Learned estimates of DFT results for real and hypothetical materials (not calculations).

ZnSiP2 (space group I-42d) | ML-r²SCAN+rVV10 and r²SCAN | hole polaron mass: 0.37 m_e
CsSrSb (space group Pnma) | ML-r²SCAN+rVV10 and r²SCAN | hole polaron mass: 3.5 m_e
wurtzite-stannite Cu2MgSiS4 | ML-r2SCAN | hole polaron mass: 1.4 m_e
Nd2Zr2O5S2 (space group I4/mmm) | ML-r2SCAN | hole polaron mass: 1.7 m_e
InGa3P4 (space group P-43m) | ML-r2SCAN | hole polaron mass: 0.5 m_e
Na4LiYNb2S13 (space group P21/c) | ML-r2SCAN | hole polaron mass: 4 m_e
Sc2SnSe5 (space group P2/c) | ML-r²SCAN+rVV10 and r²SCAN | hole polaron mass: 0.8 m_e
Ca3BeO4 (space group I-42m) | ML-r2SCAN | hole polaron mass: 6 m_e
LaTl2BiAs4S12 (space group P21) | ML-r2SCAN | hole polaron mass: 2.8 m_e
EuTiTaO6 (space group Cmce) | ML-r2SCAN | hole polaron mass: 3.3 m_e
ZnSe2S (space group P-421m) | ML-r²SCAN+rVV10 and r²SCAN | hole polaron mass: 1.2 m_e
Ni3MgO4 (space group I-42m) | ML-r2SCAN | hole polaron mass: 3.4 m_e
Sr6Hf4Zr8S9O18F6 (space group Cm) | ML-r2SCAN | hole polaron mass: 4 m_e
La4N2Te2S (space group C2/m) | ML-r2SCAN | hole polaron mass: 0.8 m_e
Mg4ZnTe5 (space group I-4m2) | ML-r2SCAN | hole polaron mass: 1.0 m_e
YTi2NbAl4O14 (space group P-1) | ML-r2SCAN | hole polaron mass: 9 m_e
MgCdSe2 (space group P-4m2) | ML-r²SCAN+rVV10 and r²SCAN | hole polaron mass: 1.1 m_e
Mg2Sn2AsP3 (space group C2) | ML-r2SCAN | hole polaron mass: 0.4 m_e
Ca4GeN4 (space group P21/c) | ML-r2SCAN | hole polaron mass: 7 m_e
Mg4GeN4 (space group P21/c) | ML-r2SCAN | hole polaron mass: 4 m_e
SrGe2P2 (space group Cmc21) | ML-r2SCAN | hole polaron mass: 0.4 m_e
C12H8CuN4O2 (space group P-1) | ML-r2SCAN | hole polaron mass: 8 m_e
LiCuIn2S4 (space group I-4) | ML-r2SCAN | hole polaron mass: 1.4 m_e
SrK2SiSeS3 (space group P-1) | ML-r2SCAN | hole polaron mass: 5 m_e